Predictions of a model fitted to DFT for possibly hypothetical materials (not first-principles results).

| crystal | symmetry | method | hole mass [m_e] |
|---|---|---|---|
| ZrV2O7 | Pa-3 | ML-r²SCAN | 6 |
| HfGe6C2N12 | P-1 | ML-r²SCAN | 2.9 |
| Rb2NaCu2H5C4O14 | P21/c, monoclinic | ML-r2SCAN+rVV10 | 14 |
| Sn7Al16ZnO32 | Pm, monoclinic | ML-r²SCAN | 4 |